According to ML-r2SCAN+rVV10 shifted to the HSE06 gap, CdTa2F12 [P-1] has a refractive index at 589 nm of 1.55.

At the ML-r2SCAN level, CoFe2Sr [#63] shows an E_coh of 3.63 eV per atom.

According to ML-HSE06, zinc metasilicate [#2] has a n_max − n_min of 0.040.

At the ML-r2SCAN level, Fe2Sn5Sr5 [#12] shows an E_coh of 3.31 eV per atom.